Estimates for ideal, clean interfaces

| Compound | Functional | Remark | W_sep [J/m^2] |
|---|---|---|---|
| CaF2(110) on a B6As(10-11) substrate | estimated r²SCAN+rVV10 | - | 0.4 |
| NbB(001) on a CuAl(11-2) substrate | estimated r²SCAN+rVV10 | - | 3.9 |
| Fe(110) on a CaF2(110) substrate | estimated r²SCAN+rVV10 | this method failed a lab check: work of separation | 0.6 |
| HoRh(111) on a CaCO3(0001) substrate | estimated r²SCAN+rVV10 | this method failed a lab check: work of separation | 1.4 |
| hexagonal NbN(10-12) on a MgGeP2(101) substrate | estimated r²SCAN+rVV10 | this method failed a lab check: work of separation | 2.8 |
| TaIr3(110) on a Ga2Te5(101) substrate | estimated r²SCAN+rVV10 | this method failed a lab check: work of separation | 3 |
| ScSe(100) on a Ru2Si(100) substrate | estimated r²SCAN+rVV10 | - | 3.1 |
| V3B4(112) on a TiSi2(001) [Fddd] substrate | estimated r²SCAN+rVV10 | - | 3.9 |
| CuMnAs(001) on a Pd7Se2(10-1) substrate | estimated r²SCAN+rVV10 | - | 3.2 |
| Cu2SnTe3(010) on a PrSF(001) substrate | estimated r²SCAN+rVV10 | this method failed a lab check: work of separation | 0.3 |
| AuZn(110) on a NiSi(001) substrate | estimated r²SCAN+rVV10 | - | 2.6 |
| Ce(111)/rhenium diboride-type ReB2(10−10) stack | estimated r²SCAN+rVV10 | this method has passed no lab check, and failed one on pairs that react | 4.2 |
| Lu(10-10) on a Co2MnAl(100) substrate | estimated r²SCAN+rVV10 | - | 3.8 |
| GeAsSe(001) on a BiGaO3(100) substrate | estimated r²SCAN+rVV10 | - | 0.4 |
| SmRh(100) on an AgAlSe2(103) substrate | estimated r²SCAN+rVV10 | this method failed a lab check: work of separation | 2.3 |
| Ta2B(101) on a RuP2(010) substrate | estimated r²SCAN+rVV10 | this method failed a lab check: work of separation | 3.6 |
| CoAl(110)/fluorite-type ThO2(110) stack | estimated r²SCAN+rVV10 | this method failed a lab check: a work of adhesion's change between two substrates | 1 |
| Hf(0001) on B-ended TaB2(0001) (aluminium diboride structure) | estimated r²SCAN+rVV10 | this method has passed no lab check, and failed one on pairs that react | 6.7 |